Machine-learning estimates for real and hypothetical materials (not first-principles results):

Zr11C8 [P2/m] | ML-r²SCAN | unscreened plasma frequency 2.6 eV
Zr5Tl2C3 [R-3m, #166] | ML-r²SCAN | unscreened plasma frequency 3.6 eV
YAuSn [P63mc] | ML-r²SCAN | unscreened plasma frequency 1.4 eV
Sr4Pt3Ga [Pmm2, #25] | ML-r²SCAN | unscreened plasma frequency 3.0 eV